A fitted model's guesses for materials that may not exist.

Al3Ge7 (space group Cmmm)
functional: ML-r²SCAN
mean sound speed: 2.77 km s⁻¹

Al8Cu4Ho (space group I4/mmm)
functional: ML-r²SCAN
N(EF) with SOC: 0.241 per eV per atom

ScLi3Ba2Rb2As4 (space group P4mm)
functional: ML-r²SCAN + spin-orbit coupling
VB spin-splitting coefficient α: 0.0980 eV Å

FeMoTi2 (space group Pmma)
functional: ML-r²SCAN
Drude plasma energy (maximum over directions): 5.15 eV

In3GeTe3Rh (space group I-4m2)
functional: ML-r²SCAN+rVV10
wavelength at the reflectance minimum: 536 nm

Ni3Te2Se (space group P-3m1)
functional: ML-r²SCAN
R(633 nm): 65.9 %

ZnRh2Hf (space group P63/mmc)
functional: ML-r²SCAN
bulk resistivity × electron mean free path: 14.5 ×10⁻¹⁶ Ω m²

Ga6Zn6Se13S (space group P3m1)
functional: ML-r²SCAN+rVV10 and r²SCAN
wavenumber of the most intense infrared band: 230 cm-1